Approximate values from a learned model for possibly hypothetical materials (not calculations)

* TiS on 3C-SiC(110): ML-r²SCAN interfacial energy σ 2.4 J/m²
* film of YCu<sub>5</sub> on 6H-SiC(0001): ML-r²SCAN interfacial energy σ 1.4 J/m²
* LaPt5 on InP(110): ML-r²SCAN interfacial energy σ 0.2 J/m²
* film of PtCoO<sub>2</sub> on β-Ga<sub>2</sub>O<sub>3</sub>(100): ML-r²SCAN interfacial energy σ 0.3 J/m²
* film of MoIr<sub>3</sub> on CdSe(000-1): ML-r²SCAN interfacial energy σ 1.6 J/m²
* film of VGe<sub>2</sub> on AlGaSb<sub>2</sub>(001): ML-r²SCAN interfacial energy σ 1.1 J/m²
* VNi3 on GaN(10-10): ML-r²SCAN interfacial energy σ 1.8 J/m²
* film of ScPd<sub>3</sub> on InP(110): ML-r²SCAN interfacial energy σ 0.2 J/m²
* VP on InP(110): ML-r²SCAN interfacial energy σ 1.5 J/m²
* Rh2P on CdTe(001): ML-r²SCAN interfacial energy σ 1.0 J/m²
* film of Y<sub>3</sub>Ge<sub>5</sub> on AlGaN<sub>2</sub>(10-10): ML-r²SCAN interfacial energy σ 0.6 J/m²
* film of PdGa<sub>5</sub> on Ga<sub>2</sub>AsSb(110): ML-r²SCAN interfacial energy σ 0.5 J/m²
* film of Pt<sub>2</sub>Te<sub>3</sub> on AlGaN<sub>2</sub>(0001): ML-r²SCAN interfacial energy σ 1.5 J/m²
* RhPb on AlGaN2(000-1): ML-r²SCAN interfacial energy σ 2.1 J/m²
* film of Os on H-terminated diamond(110): ML-r²SCAN interfacial energy σ 2.6 J/m²
* film of Eu on In<sub>2</sub>AsP(110): ML-r²SCAN interfacial energy σ -3.4 J/m²